Surrogate-model predictions

We ran ML-estimated r2SCAN+rVV10 on P4/mmm MnPt(110) deposited on Im-3m Mo(111) and found that its interfacial work of separation is 3.9 J m-2.